Estimated by a model fitted to DFT

{"formula": "beta-Ga2O3", "sg": "C2/m", "case": "carbon–sodium defect pair (C_O–Na_i)", "xc": "estimated HSE06", "E_b for (C_O–Na_i)′ from C_O′′ + Na_i^{•} (positive if bound) [eV]": 1.07}